ML estimates for known or invented materials (not first-principles results)

Ba8Ni4Po2Se in No. 166 by ML-DFT-HSE06 => predicted energy gap 0.0 eV
Li6SbH2I in No. 225 by ML-DFT-HSE06 => predicted energy gap 2.4 eV
GaGe3S in R-3m by ML-DFT-HSE06 => predicted energy gap 0.8 eV
AcTiAsO6 in P312 by ML-DFT-HSE06 => predicted energy gap 4.2 eV
MgH2NF7 in No. 157 by ML-DFT-HSE06 => predicted energy gap 5.8 eV
IrAs2 in Fdd2 by ML-DFT-HSE06 => predicted energy gap 1.0 eV
TlFeCoB3O9 in No. 1 by ML-DFT-HSE06 => predicted energy gap 2.8 eV
ordered In0.75Ga0.25As0.5P0.5 in No. 160 by ML-DFT-HSE06 => predicted energy gap 0.7 eV